Estimates, from a fitted model

# ML-estimated band-gap energy [eV]; ML-estimated heat of formation [eV/atom]; ML-estimated volume per atom [Å³ per atom]; ML-estimated shear modulus μ [GPa]; ML-estimated Debye temperature [K]
Cs3Bi0.6Sb1.4Br9, 2.41 -1.31 38.3 7.3 130
Y0.95Bi0.05VO4, 3.57 -3.14 13.40 50 460
As1 Na1 S4 Sr1, 2.84 -1.11 24.7 13 240
O1 Sc1 Se1 Zn1, 2.21 -2.19 16.38 38 300
Gd3MoO6Cl2.7Br0.3, 3.14 -2.99 15.71 42 310
B1 Li2 Na1 S3, 3.78 -1.16 18.94 12 310
K1 Na6 O6 Re1, 1.70 -1.74 14.11 26 370
As6 B1 C7 In14 Li1, 0.92 0.16 20.0 36 260
Ca4 Co1 S8 Ta1, 1.45 -1.73 21.3 29 310
Cu1.95Zn1.1Sn0.9312Si0.0288Se4 (I-4), 1.05 -0.49 22.8 26 250
K2Hg3Si1.84Ge0.16S8 (C2), 2.86 -0.78 25.1 13 180
ReC4S4H6, 2.30 -0.01 14.13 6.6 200
SbPS, 1.54 -0.19 24.4 15 220
Br4 Cs2 I2 Se1, 1.76 -0.98 37.4 6.5 120
potassium germanium iodide, 1.85 -0.85 40.4 6.2 130
Sn0.95In0.04Ga0.0392Al0.0008Te, 0.30 -0.30 31.8 19 190